Estimated by a model fitted to DFT

With surrogate r2SCAN, we obtain for Cr interstitial with charge +2 in HfO2 (space group Pca21) (polar orthorhombic) a diffusion barrier of 2.64 eV.
Calculations on Ga on In's site next to a vacancy of In in cubic In2O3 with ML-predicted HSE06 (remark: shallow levels aren't counted) yield a ε(+2/+1) − E_V of 0.55 eV.
Calculations on Sr on the Zr site beside a F atom occupying an O site in Hf0.5Zr0.5O2 in hafnia's polar orthorhombic form, with Hf and Zr in alternate (001) planes with estimated HSE06 yield a defect-pair binding energy for F_O(+1) + Sr_Zr(0) → F_O–Sr_Zr(+1) of 0.54 eV.
Calculations on the 0 state of interstitial Pt in zinc-blende ZnSe with surrogate HSE06 yield a migration energy of 0.67 eV.
With ML-HSE06, we obtain for In on the Zr site paired with Si at a Zr site in monoclinic ZrO2 a binding energy (positive if they attract) (In_Zr(+1) + Si_Zr(+1) → In_Zr–Si_Zr(+2)) of 0.48 eV.
Calculations on a complex of C at a La site and a Sn_La substitution in A-La2O3 with surrogate HSE06 (remark: shallow levels aren't counted) yield a ε(-2/-4) − E_V of 4.11 eV.
With estimated r2SCAN, we obtain for Br migration by the vacancy mechanism in HfSiO4 (space group I41/amd) (zircon-type, on O's site, paired with a vacancy of O, charge +1) a migration barrier of 4.33 eV.
With ML-HSE06, we obtain for C replacing a B atom next to Sr in place of one B atom in bulk hexagonal BN a binding energy for C_B(0) + Sr_B(-1) → C_B–Sr_B(-1) of 1.22 eV.